# A fitted model's guesses for known or invented materials (not first-principles results)

an ML model of the study of adsorption in HSE06+D4 (starting from r²SCAN's structures) predicts that the (10-1) surface plane of C2H4N2O2 (space group P2_1/c, No. 14) has an adsorption energy E_ads of H2O calculated using HSE06 with the D4 dispersion correction of -0.66 eV.